Wherever a method is named below, the value is a machine-learned estimate of what it would give, not a calculation or measurement. Some random noise has been added.

With estimated r2SCAN, the relaxed work of separation (cost per unit area of detaching the film, with the impurity on the more favourable face) for the ruthenium aluminide (110)/α-MoB-type tungsten monoboride (112) interface with 7.8e14 atoms/cm² of N (remark: not checked against measurements) is 2.3 J m-2.
Estimated r2SCAN puts the work of separation for molybdenum(110) on anti-anatase-type dimolybdenum nitride (001) with 6.5 atoms of Zr per square nanometre where the two meet (remark: not checked against measurements) at 2.59 J m-2.
If you need the relaxed work of separation (impurity left on the energetically preferred surface) for matlockite-type bismuth oxychloride (001) covered first with 9.3 atoms/nm² of S and then with nickel(001) (remark: this method failed a lab check: a work of adhesion's change between two substrates), estimated r2SCAN+rVV10 gives 0.39 J m-2.
The estimated r2SCAN number for the relaxed work of separation of a film of silver(111) on ruthenium diboride-type osmium diboride (210) with P impurities at 1.0e15 cm⁻² at the interface (remark: not checked against measurements) is 0.8 J m-2.
